Surrogate-model predictions

ZnTe, migration of the Cu_Zn–Va_Zn pair, q=-3 by estimated HSE06 hybrid DFT => migration barrier 1.27 eV
3C-SiC (F4̄3m, No. 216), migration of the Zn_C–Va_C pair, q=+2 by estimated r2SCAN meta-GGA => migration barrier 4.87 eV